Predictions of a model fitted to DFT (not first-principles results).

[ML-r²SCAN] PrY7V8O32 [I-4], (103) surface, from the bulk band edges (remark: 4f levels left out): ionization potential = 7.56 eV
[ML-r2SCAN+U] TaMoO4 [Cmmm], (010) surface, from the bulk band edges: ionization potential = 5.49 eV
[ML-HSE] (10-10) AlCuO2 surface [P63/mmc, #194], from the bulk band edges: ionization potential = 5.97 eV
[ML-HSE] Hg2Ni3TeO8 [C2/m], (11-1) surface, from the bulk band edges: ionization potential = 6.39 eV
[ML-HSE] (100) CuNa2RbO2 surface [I4mm, #107], from the bulk band edges: ionization potential = 3.46 eV
[ML-HSE] (112) RuCaO4 surface [I41/amd, #141], from the bulk band edges: ionization potential = 7.14 eV
[ML-r²SCAN] (001) V2Cu3O8 surface [P-1, #2], from the bulk band edges: ionization potential = 6.77 eV
[ML-HSE] (110) CaNa2Cl4 surface [Pbam, #55], from the bulk band edges: ionization potential = 7.84 eV
[ML-HSE] (100) Mn7Ti3O20 surface [Cmmm, #65], from the bulk band edges: ionization potential = 8.30 eV
[ML-r²SCAN] (001) CuBe4TbSeS5 surface [P-1, #2], from the bulk band edges (remark: 4f levels left out): ionization potential = 5.54 eV
[ML-HSE] (100) Cs3AsTe3 surface [P21/c, #14], from the bulk band edges: ionization potential = 3.85 eV
[ML-HSE] InAl6Sb7 [P63], (0001) surface, from the bulk band edges: ionization potential = 4.99 eV
[ML-r²SCAN] (0001) Zn2CaSrGe4O12 surface [P-3m1, #164], from the bulk band edges: ionization potential = 5.39 eV
[ML-HSE] (110) Ti2ScO4 surface [C2/c, #15], from the bulk band edges: ionization potential = 3.55 eV
[ML-r2SCAN+rVV10] (111) RbCsSiTe3 surface [P2/m, #10], from the bulk band edges: ionization potential = 4.27 eV
[ML-r²SCAN] (110) Hf2ThN4 surface [Pnma, #62], from the bulk band edges: ionization potential = 4.28 eV
[ML-r²SCAN] (100) Sc2MgO4 surface [Fd-3m, #227], from the bulk band edges: ionization potential = 6.17 eV
[ML-r²SCAN] (010) AlSiCN surface [Pna21, #33], from the bulk band edges: ionization potential = 5.52 eV
[ML-HSE] (100) CaS surface [Fm-3m, #225], from the bulk band edges: ionization potential = 5.40 eV
[ML-r²SCAN] LaH(CN2) [P63/mmc, #194], (10-11) slab, from the bulk band edges: ionization potential = 5.14 eV
[ML-HSE] (20-1) UO5Se surface [C2/c, #15], from the bulk band edges: ionization potential = 8.47 eV
[ML-r2SCAN+U] Pb2MnO4 [I41/acd], (101) surface, from the bulk band edges: ionization potential = 4.73 eV
[ML-HSE] (001) MgCuSi2O6 surface [C2/c, #15], from the bulk band edges: ionization potential = 8.07 eV
[ML-r2SCAN+rVV10] (10-11) Na2GeO6H6 surface [R-3, #148], from the bulk band edges: ionization potential = 6.21 eV
[ML-HSE] (100) PdScSb surface [F-43m, #216], from the bulk band edges: ionization potential = 3.77 eV
[ML-HSE] (110) HfGeO4 surface [I41/amd, #141], from the bulk band edges: ionization potential = 9.36 eV
[ML-r²SCAN] (001) scheelite NbGdO4 surface, from the bulk band edges: ionization potential = 7.67 eV
[ML-r2SCAN+U] (100) Mn3Sr2O8 surface [C2/m, #12], from the bulk band edges: ionization potential = 2.34 eV
[ML-HSE] (001) CuN2O6 surface [Pbca, #61], from the bulk band edges: ionization potential = 9.13 eV
[ML-HSE] (11-1) fergusonite NbErO4 surface, from the bulk band edges (remark: 4f levels left out): ionization potential = 6.60 eV
[ML-r²SCAN] (0001) KCsTeO3 surface [P-3m1, #164], from the bulk band edges: ionization potential = 4.15 eV
[ML-HSE] (10-13) Ca8Li2O9 surface [P-3m1, #164], from the bulk band edges: ionization potential = 4.91 eV